Surrogate-model predictions for known or invented materials.

formula & symmetry & case & theory & remark & ε(0/-) − E$_{v}$ [eV] \\
\hline
K3PaU2As6 & C2/m & Fe on U's site & ML-HSE & further charges may be stable & 0.4 \\
Ba(N3)2 & P21/m & interstitial H & ML-r²SCAN with HSE06 band edges & further charges may be stable & 3.0 \\
hexagonal WSe$_{2}$ & #194 & F$_{\mathrm{Se}}$ & ML-r²SCAN & further charges may be stable & 1.4 \\
hexagonal Bi$_{2}$Ge$_{3}$O$_{9}$ & #176 & Sn$_{\mathrm{Bi}}$ & ML-r²SCAN with HSE06 band edges & further charges may be stable & 2.2 \\
cubic Fr$_{2}$SnCl$_{6}$ & #225 & V$_{\mathrm{Cl}}$ & ML-HSE & further charges may be stable & 3.4 \\
LiP7 & I41/acd & C on P's site & ML-DD-RSH-CAM & further charges may be stable & 0.8 \\
YAgS2 & Pnma & Y vacancy & ML-r²SCAN+rVV10 with HSE06 band edges & further charges may be stable & 0.5 \\
orthorhombic BiPO$_{4}$ & #31 & H$_{\mathrm{O}}$ & ML-r²SCAN with HSE06 band edges & further charges may be stable & 3.8 \\
rhombohedral ordered In$_{0.5}$Ga$_{0.5}$P & #160 & Cr$_{\mathrm{Ga}}$ & ML-HSE & further charges may be stable & 0.7 \\
monoclinic Sr$_{2}$Bi$_{2}$O$_{2}$Se$_{3}$ & #12 & Li$_{\mathrm{Sr}}$ & ML-r²SCAN with HSE06 band edges & further charges may be stable & 0.0 \\
orthorhombic Al$_{6}$SiPtO$_{12}$ & #31 & In$_{\mathrm{Pt}}$ & ML-r²SCAN with HSE06 band edges & further charges may be stable & 2.3 \\
orthorhombic ordered Mg$_{0.75}$Hg$_{0.25}$Se & #31 & Li$_{\mathrm{Mg}}$ & ML-r²SCAN+rVV10 with HSE06 band edges & further charges may be stable & 0.7 \\
cubic Ag$_{3}$TaS$_{4}$ & #215 & P$_{\mathrm{S}}$ & ML-HSE & further charges may be stable & 1.0 \\
GaAl3Sb4 & P-43m & Mg on Al's site & ML-r²SCAN+rVV10 with HSE06 band edges & further charges may be stable & 0.0 \\
cubic Ba$_{3}$BiN & #221 & N$_{\mathrm{i}}$ & ML-DD-RSH-CAM & further charges may be stable & 0.8 \\
SrSb2O6 & P-31m & Sb vacancy & ML-r²SCAN with HSE06 band edges & further charges may be stable & 2.8 \\
rhombohedral Mo$_{16}$S$_{31}$ & #160 & N$_{\mathrm{S}}$ & ML-HSE & further charges may be stable & 0.2 \\
BaSi4O9 & P-6c2 & N on O's site & ML-r²SCAN with HSE06 band edges & further charges may be stable & 2.2 \\
tetragonal MgSiAs$_{2}$ & #122 & C$_{\mathrm{As}}$ & ML-HSE & further charges may be stable & 0.1 \\
orthorhombic Mg$_{2}$SbN$_{3}$ & #36 & Hf$_{\mathrm{Mg}}$ & ML-r²SCAN with HSE06 band edges & further charges may be stable & 2.9 \\
monoclinic KBi & #14 & C$_{\mathrm{Bi}}$ & ML-DD-RSH-CAM & further charges may be stable & 1.0 \\
triclinic (O$_{2}$)BiF$_{6}$ & #2 & V$_{\mathrm{Bi}}$ & ML-HSE & further charges may be stable & 2.1 \\
tetragonal In$_{2}$Te$_{3}$ & #109 & Mg$_{\mathrm{In}}$ & ML-r²SCAN+rVV10 with HSE06 band edges & further charges may be stable & 0.3 \\
CaGeO$_{3}$ garnet & - & Li$_{\mathrm{Ca}}$ & ML-DD-RSH-CAM & further charges may be stable & 2.5 \\